Surrogate-model predictions

- α-Al2O3, nearest-neighbour pair of Zr substituting for Al and substitutional Ag on the Al site: estimated HSE06 pair binding energy (Ag_Al(-2) + Zr_Al(0) → Ag_Al–Zr_Al(-2)) 0.38 eV